Machine-learning estimates, not calculations

trigonal La2O3 (01-11) covered by hexagonal Sc5Ge3 (0001) was studied in ML-r2SCAN+rVV10 (remark: this method failed a lab check: work of separation), where its ideal work of separation equals 1.5 J m⁻².
Within ML-r2SCAN+rVV10, P63/mmc Ti2AlC(0001) on F-43m BP(111)B (remark: this method failed a lab check: work of separation) is found to have an ideal work of separation of 4.1 J m⁻².
cubic Ir3Ge7 (110) covered by cubic LaS (100) was studied in ML-r2SCAN+rVV10, where its ideal work of separation equals 1.7 J m⁻².
Within ML-r2SCAN+rVV10, P4/mmm FePt(100) on I4/mmm Sr2ZnN2(001) (remark: this method failed a lab check: work of separation) is found to have an ideal work of separation of 1.4 J m⁻².
trigonal SrMg2Sb2 (0001) covered by orthorhombic SrSi6N8 (010) was studied in ML-r2SCAN+rVV10, where its ideal work of separation equals 1.1 J m⁻².
Within ML-r2SCAN+rVV10, C2/m TiO(001) on Fm-3m Pt(100) is found to have an ideal work of separation of 4.3 J m⁻².
P21/c LaTaO4(001) on Pbam Bi2Al4O9(010) was studied in ML-r2SCAN+rVV10, where its ideal work of separation equals 1 J m⁻².
Fe (110)/ilmenite-structured MgTiO3 (0001) was studied in ML-r2SCAN+rVV10 (remark: this method failed a lab check: a work of adhesion's change between two substrates), where its ideal work of separation equals 1 J m⁻².
Within ML-r2SCAN+rVV10, Fd-3m HfW2(111) on Fdd2 PtF4(010) (remark: this method failed a lab check: work of separation) is found to have an ideal work of separation of 7.9 J m⁻².
Within ML-r2SCAN+rVV10, P-6m2 WN(10-10) on Pnma Nb2C(100) is found to have an ideal work of separation of 3.2 J m⁻².
NiAl (110)/W-terminated tungsten carbide-structured WC (0001) was studied in ML-r2SCAN+rVV10 (remark: this method has passed no lab check, and failed one on pairs that react), where its ideal work of separation equals 4.4 J m⁻².
Within ML-r2SCAN+rVV10, I4/mmm In(110) on Cmc21 Ge2ON2(100) (remark: this method failed a lab check: work of separation) is found to have an ideal work of separation of 2.1 J m⁻².